Estimated by a model fitted to DFT

Calculations on Ba on the Zr site beside As on the Zr site in monoclinic ZrO2 in P21/c with ML-predicted HSE06 yield a binding energy (positive if they attract) (between neutral defects) of 2.93 eV.

Calculations on a complex of substitutional arsenic on the nitrogen sublattice and boron replacing an aluminum atom in 2H-AlN with ML-predicted HSE06 yield a binding energy (positive if they attract) (As_N(+1) + B_Al(0) → As_N–B_Al(+1)) of 1.4 eV.

With ML-HSE06, we obtain for a nearest-neighbor pair of a Ga_i interstitial and a chromium atom at an interstitial site in InGaZnO4 in P2/m (an ordered alloy) a binding energy (positive if they attract) (between neutral defects) of 0.9 eV.

With ML-HSE06, we obtain for the Be_Y-F_O complex in bixbyite Y2O3 an energy released by the reaction Be_Y(-1) + F_O(+1) → Be_Y–F_O(0) of 0.92 eV.

With surrogate HSE06, we obtain for the Ta-on-Si substitution immediately neighbouring the Be-on-Si substitution in β-Si3N4 (remark: shallow levels aren't counted) a thermodynamic 0/-1 level above the valence band of 0.81 eV.

Calculations on Fe on Hf's site next to Ta on Hf's site in HfZrO4 in Pc (an ordered alloy) with ML-predicted HSE06 yield a binding energy with the Fermi level at the host's own trapped hole's level of -0.08 eV.

With estimated HSE06, we obtain for the P_O-O_i pair in monoclinic HfO2 a binding energy of the +3 complex of 4.92 eV.

Calculations on a defect pair of niobium on the magnesium site and a vanadium interstitial in MgO (magnesia) in Fm-3m with ML-estimated DFT-HSE06 yield a binding energy (positive if they attract) (Nb_Mg(+1) + vanadium_i(+1) → Nb_Mg–vanadium_i(+2)) of 0.34 eV.

Calculations on C at a site normally held by P in the first coordination shell of the Cu_In substitutional defect in zinc-blende InP with ML-predicted HSE06 (remark: shallow levels aren't counted) yield a transition level for 0/-1 relative to the VBM of 0.24 eV.

With ML-HSE06, we obtain for the nearest-neighbour configuration of the Cr interstitial and one Zn atom in an interstitial position in wurtzite ZnO (remark: shallow levels aren't counted) a (+2/+1) level measured from the valence band maximum of 2.36 eV.

With estimated r2SCAN, we obtain for cobalt migration by the interstitial mechanism in Al2O3 in C2/m (θ-phase, charge +3) a hopping barrier for long-range diffusion of 1.36 eV.

With surrogate HSE06, we obtain for an Y atom occupying an In site beside a Li_In substitution in bixbyite In2O3 (remark: shallow levels aren't counted) a position of the -1/-2 level above the VBM of 1.33 eV.